Neural-network predictions for real and hypothetical materials:

Within ML-HSE06, Sn3I4Cl2 (R3m) is found to have a predicted band gap of 2.4 eV.
Within ML-r²SCAN, a dilute Sn dopant in fcc Pt is found to have a heat of solution from its element of -1.4 eV.
the FrF(111) surface (Pm-3m, no. 221) (from the bulk band edges) was studied in ML-r2SCAN+rVV10, where its ionization energy equals 5.4 eV.
Al2In20Ga3As25 (P2/c, no. 13) was studied in ML-r2SCAN+rVV10, where its bulk modulus equals 61 GPa.
Substitutional F on the O site in PdGeO4 (C2/m, no. 12) was studied in ML-DD-RSH-CAM (remark: further charges may be stable), where its transition level above valence band (+1/0) equals 2.4 eV.
Within ML-r2SCAN with HSE06 band edges, dimolybdenum nitride/AlGaSb2(001) (remark: this method failed a lab check) is found to have an electron barrier of 0.5 eV.
Within ML-r²SCAN, amorphous hafnium barium aluminum oxynitride (Hf0.81Ba0.17Al0.02O1.149N0.447) (remark: a learned potential made the glass) is found to have a static dielectric constant of 19.
Within ML-r²SCAN, platinum ditelluride/H-terminated diamond(001) is found to have an interface energy of 1.0 J/m².
HfSn/4H-SiC(000-1) was studied in ML-r²SCAN, where its interface energy equals 1.3 J/m².
MgIrF6 (R-3, no. 148) was studied in ML-r2SCAN+U, where its mean electron effective mass equals 23 m_e.
Within ML-r²SCAN, TlTa3Cl8 (Cmce, no. 64) is found to have a mean electron effective mass of 10 m_e.
Within ML-r2SCAN+rVV10, Ba3Sb2P (P-62m, no. 189) is found to have a mean electron effective mass of 0.26 m_e.
Within ML-r²SCAN, an amorphous SiO2–HfO2 dielectric stack incorporating a layer of Ti–Nb–O with cation fractions of 75% Ti and 25% Nb (remark: a learned potential made the glass; this method failed a lab check; the HfO2 is largely crystalline) is found to have a threshold shift of -0.12 V.
Within ML-r2SCAN+rVV10, P41212 Ti5Si4(100) on R-3m Ba2NF(01-12), fit 2 (remark: this method failed a lab check) is found to have a work of separation of 1.6 J/m².
TaVO5(010)/GST124(0001) was studied in ML-r2SCAN+rVV10 (remark: this method failed a lab check), where its work of separation equals 0.2 J/m².
KTlZnSiTe4 (C2/c) (temperature: 300) was studied in ML-r²SCAN, where its mean lattice thermal conductivity with one isotope of each element at 300 K by the Boltzmann equation in r2SCAN equals 0.26 W/(m K).
Within ML-r2SCAN+rVV10, the TiCl2 bilayer (remark: this method failed a lab check) is found to have a work of separation of 0.20 J/m².
Within ML-HSE06, substitutional Al on the Hf site in Tl2HfSe3 (P21/m, no. 11) (remark: further charges may be stable) is found to have a transition level above valence band (0/-1) of 0.0 eV.
Within ML-r2SCAN with HSE06's shift, amorphous Sb49Ge5Se27Te19 (remark: a learned potential made the glass; this method failed a lab check) is found to have a predicted Tauc gap of 0.6 eV.
the SrBiO2I(111) surface (Cmcm, no. 63) was studied in ML-r2SCAN+rVV10, where its surface energy equals 0.6 J/m2.
Within ML-r2SCAN, from the Fermi surface, HfAg4Ge8 (I4/mmm, no. 139) is found to have a mean plasma frequency of 4.5 eV.
Within ML-HSE06, substitutional Zr on the Tb site in M-TbTaO4 (remark: further charges may be stable; 4f levels left out) is found to have a transition level above valence band (+1/0) of 4.9 eV.
Cs10Li2Ce5Ag3I30 (Fm-3m, no. 225) was studied in ML-HSE06, where its predicted band gap equals 2.9 eV.
Cr2NiC2 (Immm) was studied in ML-r²SCAN (remark: without LO-TO splitting), where its highest zone-center phonon frequency equals 766 cm-1.